A fitted model's guesses for possibly hypothetical materials (not calculations)

Rb2NaTaS4 (Fddd), (001) surface | ML-r²SCAN | VBM depth below vacuum: 5.2 eV
orthorhombic NbSnO3N (Ima2), (121) surface | ML-r²SCAN | VBM depth below vacuum: 6.6 eV
cubic FeSeCl (F-43m), (111) surface | ML-r²SCAN+rVV10 | VBM depth below vacuum: 6.4 eV
MgHg3Te4 (P-43m), (100) surface | ML-r²SCAN | VBM depth below vacuum: 5.4 eV
Sr3Bi2S6 (I4/mmm), (100) surface | ML-PBEsol | VBM depth below vacuum: 4.5 eV
Rb2Sb2SeS3 (P-1), (120) surface | ML-r²SCAN | VBM depth below vacuum: 4.6 eV
orthorhombic ScAlSe3 (Pnma), (001) surface | ML-r²SCAN+rVV10 | VBM depth below vacuum: 6.3 eV
orthorhombic NH4Cd2ClF4 (Pmmn), (110) surface | ML-r²SCAN | VBM depth below vacuum: 7.6 eV